## AcOsSi3 in I4mm
ML-r2SCAN results
imaginary part of the dielectric constant due to interband transitions at 2 eV: 20.9

## cubic AgIrRhTi in F-43m, no. 216
ML-r2SCAN results
imaginary part of the dielectric constant due to interband transitions at 2 eV: 29.2

## Sb4Ni3N5 in C2/m
ML-r2SCAN results
imaginary part of the dielectric constant due to interband transitions at 2 eV: 12.5

## CaW3Ga4 in Pmm2
ML-r2SCAN results
imaginary part of the dielectric constant due to interband transitions at 2 eV: 20.3